Surrogate-model predictions

surrogate r2SCAN+rVV10 predicts that P6422 TaSi2(10-10) on P63/mmc Ta4AlC3(0001) has a work of separation (WoS) of 4.08 J m-2.

surrogate r2SCAN+rVV10 predicts that P6/mmm YCu5(0001) on Pm-3m VTc(111) has a work of separation (WoS) of 3.54 J m-2.

surrogate r2SCAN+rVV10 gives cubic Ba$_2$MgWO$_6$(111) on top of orthorhombic SiS$_2$(100) a work of separation (WoS) of 0.35 J m-2.

surrogate r2SCAN+rVV10 gives L12 VIr3(110) on tetragonal Cu2ZnGeS4(110) (remark: this method failed a lab check: work of separation) a work of separation (WoS) of 1.97 J m-2.

surrogate r2SCAN+rVV10 predicts that rhombohedral Bi$_2$Te$_2$Se(0001) on top of tetragonal Ba$_4$Sb$_2$O(001) has a work of separation (WoS) of 0.44 J m-2.

surrogate r2SCAN+rVV10 predicts that orthorhombic BiTi$_8$O$_7$(010) on top of hexagonal BaAg$_5$(10$\bar{1}$0) has a work of separation (WoS) of 1.39 J m-2.

surrogate r2SCAN+rVV10 predicts that Fm-3m VH2(110) on P4/nmm SnO(001) (remark: this method failed a lab check: work of separation) has a work of separation (WoS) of 0.74 J m-2.

surrogate r2SCAN+rVV10 gives TiN(001) on top of TiSi-terminated Ti$_5$Si$_3$(10$\bar{1}$1) (remark: this method has passed no lab check, and failed one on pairs that react) an interfacial cleavage energy of 1.85 J m-2.

surrogate r2SCAN+rVV10 gives cubic YH$_2$(111) on top of cubic TiIr$_3$(111) a work of separation (WoS) of 2.9 J m-2.

surrogate r2SCAN+rVV10 gives P63mc BeO(10-10) on R-3m MgCN2(01-12) a work of separation (WoS) of 0.52 J m-2.

surrogate r2SCAN+rVV10 predicts that hexagonal YB$_2$(11$\bar{2}$0) on top of rhombohedral KDyS$_2$(10$\bar{1}$4) (remark: this method failed a lab check: work of separation) has a work of separation (WoS) of 1.18 J m-2.

surrogate r2SCAN+rVV10 predicts that tetragonal Mn$_2$Au(103) on top of monoclinic LaVO$_4$(010) (remark: this method failed a lab check: work of separation) has a work of separation (WoS) of 1.24 J m-2.

surrogate r2SCAN+rVV10 predicts that hexagonal MnBi(10$\bar{1}$0) on top of orthorhombic Ca$_3$SiO(110) (remark: this method failed a lab check: work of separation) has a work of separation (WoS) of 1.08 J m-2.

surrogate r2SCAN+rVV10 predicts that tetragonal Ti$_4$O$_5$(101) on top of orthorhombic Hf$_3$AlN(001) has a work of separation (WoS) of 3.09 J m-2.

surrogate r2SCAN+rVV10 gives tetragonal Co$_2$B(110) on top of tetragonal FePt(101) a work of separation (WoS) of 3.71 J m-2.

surrogate r2SCAN+rVV10 gives α-MoB(001) on top of cubic TiC(100) a work of separation (WoS) of 4.4 J m-2.

surrogate r2SCAN+rVV10 predicts that Al3Sc(111) on PtSi(011) (MnP structure) (remark: this method has passed no lab check, and failed one on pairs that react) has an interfacial cleavage energy of 2.53 J m-2.

surrogate r2SCAN+rVV10 predicts that R32 Ni3Se2(11-20) on P-3m1 Ag2F(01-11) has a work of separation (WoS) of 1.88 J m-2.

surrogate r2SCAN+rVV10 predicts that orthorhombic PtSi(101) on top of orthorhombic TiGe$_2$(111) has a work of separation (WoS) of 2.14 J m-2.

surrogate r2SCAN+rVV10 gives bcc Nb(111) on top of rhombohedral Ba$_2$PCl(01$\bar{1}$2) (remark: this method failed a lab check: work of separation) a work of separation (WoS) of 1.16 J m-2.

surrogate r2SCAN+rVV10 gives Be(0001) on top of Zr-terminated CaZrO$_3$(010) (remark: this method failed a lab check: a work of adhesion's change between two substrates) an interfacial cleavage energy of 1.46 J m-2.

surrogate r2SCAN+rVV10 predicts that orthorhombic ZrSi(010) on top of tetragonal CuAl$_2$(101) has a work of separation (WoS) of 2.49 J m-2.

surrogate r2SCAN+rVV10 gives P42/ncm AuI(001) on R-3m Cs2O(0001) a work of separation (WoS) of 0.31 J m-2.

surrogate r2SCAN+rVV10 gives Pa-3 PdSb2(100) on Fm-3m NbN(100) a work of separation (WoS) of 1.47 J m-2.

surrogate r2SCAN+rVV10 gives AuCu3-type TmIn$_3$(110) on top of fcc Cu(110) a work of separation (WoS) of 2.58 J m-2.

surrogate r2SCAN+rVV10 gives bcc Li(110) on top of cubic Ca(110) a work of separation (WoS) of 1.01 J m-2.

surrogate r2SCAN+rVV10 gives L12 ThRh$_3$(111) on top of tetragonal BaCu$_2$O$_2$(100) (remark: this method failed a lab check: work of separation) a work of separation (WoS) of 2.02 J m-2.

surrogate r2SCAN+rVV10 predicts that tetragonal AgIn$_5$Se$_8$(001) on top of cubic CaSe(100) has a work of separation (WoS) of 0.57 J m-2.

surrogate r2SCAN+rVV10 gives hexagonal Zr(10$\bar{1}$0) on top of trigonal PtS$_2$(0001) (remark: this method failed a lab check: work of separation) a work of separation (WoS) of 2.98 J m-2.

surrogate r2SCAN+rVV10 gives Pnma SrHfO3(001) on Pnma CaSnO3(001) a work of separation (WoS) of 3.32 J m-2.

surrogate r2SCAN+rVV10 gives C15 PrMg$_2$(111) on top of chalcopyrite CuAlTe$_2$(103) (remark: this method failed a lab check: work of separation) a work of separation (WoS) of 1.81 J m-2.

surrogate r2SCAN+rVV10 gives Pnma IrSi(010) on C2/c SrAl4O7(100) (remark: this method failed a lab check: work of separation) a work of separation (WoS) of 0.81 J m-2.